Estimates, from a fitted model

For each compound: ML-estimated band gap [eV]; ML-estimated formation enthalpy [eV/atom]; ML-estimated modulus of elasticity [GPa]; ML-estimated total thermal conductivity [W/(m K)]; ML-estimated T_m [kelvins]
Cs2As2GeSe6 1.67 -0.62 21.2 0.57 755
BaNb2As2O11 (R-3m, no. 166) 3.39 -2.39 104 2.16 1487
ZnFe3P5O18 2.72 -2.24 123 4.29 1236
cerium samarium oxide (Ce0.79Sm0.21O1.9) 3.15 -3.80 210 6.4 2709
BaAg2SiSe4 1.79 -0.90 41.1 0.469 1191
magnesium selenide (MgSe2) 2.50 -0.99 78 2.87 1217
RbCl0.06Br0.94 7.02 -2.04 16.8 2.04 932
manganese magnesium telluride (Mn0.6Mg0.4Te) (P63/mmc, no. 194) 1.49 -0.73 54 1.56 1366
Cs2H9Mn 3.37 -0.12 18.5 1.47 553
Mn4Sb2I3 1.73 -0.43 33.8 1.26 981
Sn1.01In0.0025Sc0.0075Al0.01Te (Fm-3m, no. 225) 0.23 -0.30 58 3.21 1012
In2Ge2S2O5 3.23 -1.54 85 4.03 1393
EuAg2GeSe4 1.76 -0.79 39.5 0.56 1098
SrCdP4O12 5.87 -2.56 84 1.86 1230
CsSn0.09Ge0.91Cl3 3.19 -1.55 19.0 0.53 575
aluminum indium phosphide (Al0.08In0.92P) 1.55 -0.37 86 15.2 1268
Cs2Te4Hg3 1.82 -0.61 24.9 0.321 900
calcium neodymium rhenium oxide (Ca2NdReO6) 0.78 -2.90 157 2.26 2014
BAg6OF5 2.37 -1.26 31.7 0.66 838
ytterbium magnesium mercury sulfide (Yb2Mg0.6Hg0.4S4) 2.15 -1.82 70 1.54 1670
Ba2SmAlSe5 2.47 -1.98 59 0.70 1568
EuBr2.7Cl0.3 2.61 -2.09 30.0 1.02 890
lithium scandium oxide (LiSc3O5) 5.83 -3.61 190 5.4 2247
silver tin chloride (Ag2SnCl6) 3.36 -0.94 19.3 0.61 579
Na1.92Ag0.08ZnGe2Se6 2.33 -0.70 31.4 0.86 839
sodium telluride (NaTe4) (Pbcm, no. 57) 0.78 -0.27 22.4 0.72 636
TiNaPO 1.07 -1.82 89 3.56 1473
Cs2Sn(IO3)6 3.88 -0.75 37.2 0.88 773
ScCuS1.44Se0.56 1.60 -1.43 96 2.14 1523
CsCdSb0.85As0.15 (P4/nmm, no. 129) 0.45 -0.47 30.0 0.90 989
potassium aluminum silver selenide (K2Al3AgSe6) 2.76 -1.16 32.2 0.72 1105
platinum barium sulfide (Pt0.5Ba0.5S) 1.35 -1.37 44.1 1.95 1522